Ba15In3Hg14Bi2P21 [Cmmm] | ML-HSE06 hybrid DFT | predicted bandgap energy 0.08 eV
(112) Rb₁₆SrHg₇F₃₂ surface [P4/mmm] | ML-r2SCAN+D4 | specific surface energy 0.33 J/m2
MgAl₃₅Co₂₈Si₇Ni [R3̄m], neutral Si-site vacancy (VSi), silicon-rich environment | ML-r2SCAN meta-GGA | E_form 1.31 eV
Ca4ZnSe5 [R3m] | ML-r2SCAN meta-GGA | r2SCAN high-frequency relative permittivity 4.21
ErBi₂O₄Cl [P4/mmm], Y incorporated on the Er sublattice (YEr) | ML-r2SCAN with HSE06 band edges (remark: further charges may be stable; 4f levels left out) | trap level Et − Ev (1−/0) 3.06 eV
TcOs₂Sb₆ [Pnnm] | ML-r2SCAN meta-GGA | predicted bandgap energy 0.00 eV
I4/mcm Ta2B(001) on Cccm SrGa2Te4(010) | ML-r2SCAN+rVV10 with HSE06 band edges (remark: this method failed a lab check) | Schottky barrier to the conduction band -0.26 eV
Ga(OH)F2 [P-1] | ML-r2SCAN meta-GGA | effective mass of a hole (m*h) 6.9 m_0
ReHI₂ [R3m] | ML-r2SCAN+rVV10 | electron effective mass m* 1.49 m_0
(001) K₁₂Si₆Hg₃I₈O₁₇ surface [Pm] | ML-r2SCAN meta-GGA | ionisation energy 5.40 eV
SnO monolayer contacted by NiSi₂ (111) | ML-r2SCAN+rVV10 with HSE06 band edges (remark: this method failed a lab check) | Schottky barrier to the conduction band 1.65 eV
Sb₄OsCl₄ [C2/c] | ML-r2SCAN+rVV10 | effective mass of a hole (m*h) 2.12 m_0